# ML estimates for possibly hypothetical materials (not simulated directly)

Calculations on Co83Ti10B7 glass with ML-r2SCAN (remark: a learned potential made the glass) yield an energy of formation from the elements of 0.0 eV per atom. Calculations on Mo3P (trimolybdenum phosphide) (space group Pm-3n) with ML-r2SCAN yield a direction-averaged coefficient of linear thermal expansion (CLTE) at 300 K of 7 10⁻⁶/K. Calculations on Hf8Sc11C16 (space group P-3m1) with ML-r2SCAN yield a shear modulus of 119 GPa. Calculations on lanthanum indate (010) (orthorhombic perovskite type) with a tin (100) overlayer with ML-r2SCAN+rVV10 with HSE06 band edges yield an n-type barrier height of 1.6 eV. With ML-r2SCAN with HSE06 band edges, we obtain for an As-for-S substitution (As_S) in SrZnAl2S5 (space group P2_1/c) (growth conditions giving the lowest defect formation energy) (remark: further charges may be stable) a midgap formation energy of 1.0 eV. With ML-r2SCAN, we obtain for La3RhSi2 (space group Pnma) a predicted electronic band gap of 0.0 eV. Calculations on Ag interstitial migration in LaAgO2 (space group R-3m) (ion charge: 1, path: the easiest) with ML-HSE06 on a learned potential's paths yield a diffusion energy barrier of 0.4 eV. Calculations on the Ta2Ni/aluminum nitride (0001) interface with ML-r2SCAN yield an interface energy of 2.6 J m⁻². Calculations on Ag2In2Se3S (space group C2) with ML-r2SCAN yield an ε_elec from r2SCAN of 7.8. With ML-r2SCAN+U, we obtain for NiPtAsO6 (space group C2/c) a formation energy of -1.0 eV per atom. With ML-r2SCAN, we obtain for the (112) surface of LiCrFe2 (space group I-42d) a surface energy γ of 1.5 J m⁻². With ML-r2SCAN+rVV10 with HSE06 band edges, we obtain for hafnium diselenide (0001) covered by osmium diphosphide (010) a valence band offset of OsP2 with respect to HfSe2 of -0.3 eV. Calculations on the (11-20) surface of Hf3Zr3TaTi9In3 (space group P3m1) with ML-r2SCAN yield a r2SCAN-calculated adsorption energy E_ads for NH3 of -1.4 eV. With ML-r2SCAN, we obtain for Sc3Co2Sn4RuPt (space group R3) a formation energy of -0.6 eV per atom. With ML-r2SCAN, from the Fermi surface, we obtain for CuBi3H (space group R-3m) a mean plasma frequency of 5.5 eV. With ML-HSE06, we obtain for Li2BiAsO5 (space group P-4) a predicted electronic band gap of 4.6 eV. With ML-r2SCAN with HSE06's shift, we obtain for 39WO3·30CaO·16TiO2·15HfO2 glass (remark: a learned potential made the glass; this method failed a lab check) a predicted Tauc gap of 4.3 eV. With ML-r2SCAN with HSE06's shift, we obtain for amorphous Hf52Ta21La19Sc8 oxide (remark: a learned potential made the glass; this method failed a lab check) a predicted Tauc gap of 5.1 eV. Calculations on AgBe3AlO5 (space group R-3m) with ML-r2SCAN yield a bulk modulus of 200 GPa. Calculations on the (001) surface of ZnCu3 (space group Pmmn) with ML-r2SCAN yield an E_vac − EF of 4.6 eV. Calculations on the titanium trialuminide/silicon (110) interface, with Zr segregation with ML-r2SCAN with HSE06 band edges (remark: this method failed a lab check) yield an n-type barrier height of 0.4 eV. With ML-r2SCAN+U, we obtain for NiSbO(PO4) (space group P2_12_12_1) a shear modulus of 39 GPa. With ML-r2SCAN, we obtain for GaAl3N4 (space group Pmn21) (at 300 K) a lattice thermal conductivity without isotope scattering of 122 W/(m K). Calculations on Dy2O2(HfN2) (space group P-3m1) with ML-r2SCAN (remark: without LO-TO splitting) yield a highest optical phonon frequency at Γ of 697 cm⁻¹.